Crystal  Space group  Functional  DOS at EF [per eV per atom]
intermetallic LaScNi₄Sn₈  No. 139  ML-r2SCAN  0.478
neodymium protactinium aluminum germanide Nd₃PaAl₃Ge₄  No. 9  ML-r2SCAN  0.433
hafnium palladium arsenide HfPdAs  No. 62  ML-r2SCAN  0.431
intermetallic CaGa₇  No. 225  ML-r2SCAN  0.367
intermetallic Pd₄Sc₅  No. 69  ML-r2SCAN  0.641
platinum aluminum selenide PtAl₆Se  No. 12  ML-r2SCAN  0.281
silver nickel platinum antimonide Ag₂NiPt₃Sb₄  No. 115  ML-r2SCAN  0.439
Sr3Ho2ZnGa18Ni2  Amm2  ML-r2SCAN  0.314
La15SnGe2Pd6  Cmce  ML-r2SCAN  0.89
lanthanum aluminum nitride La₄AlN₂  No. 63  ML-r2SCAN  0.604
Ca3Al3Sn2  Cmcm  ML-r2SCAN  0.362
intermetallic Zn₈CuAu  No. 64  ML-r²SCAN+rVV10  0.232
intermetallic Sc₂MgAg  No. 123  ML-r2SCAN  0.74
Sr2Zn2GeC  P-6m2  ML-r2SCAN  0.190
gamma-uranium  -  ML-r2SCAN  1.46
yttrium iridium germanide Y₂IrGe₂  No. 12  ML-r2SCAN  0.408
intermetallic La₈RhCo₂Pt  No. 65  ML-r2SCAN  0.83
AuRuTi₃ScZr₂  No. 147  ML-r2SCAN  0.82
intermetallic Ba₂PdCu₄Ga₃  No. 115  ML-r2SCAN  0.492
Si2Ge3PPd14  P3m1  ML-r2SCAN  0.265
IrPd2  I4/mmm  ML-r2SCAN  1.33
lanthanum aluminum silicide La₄Al₃Si  No. 25  ML-r2SCAN  0.581
Au₈RhPd₇Ag₇Ba₉  No. 160  ML-r2SCAN  0.296
intermetallic Mg₃Au₂Zn₉  No. 71  ML-r2SCAN  0.277
La5BiTe4  R-3m  ML-r2SCAN  0.615
Ca3Ni4Sn4  I-43m  ML-r2SCAN  0.526
Ni₁₈Fe₅InZn₅Mn₄  No. 115  ML-r2SCAN  0.431
YLa4Rh5  P4/mmm  ML-r2SCAN  0.458
ScFe3Sn8B4  R-3m  ML-r2SCAN  0.318
intermetallic Y₃ZrAl₄  No. 65  ML-r2SCAN  0.385
intermetallic Zr₃Fe₂Sn₇  No. 146  ML-r2SCAN  0.423
intermetallic TiMoInNi  No. 164  ML-r2SCAN  0.692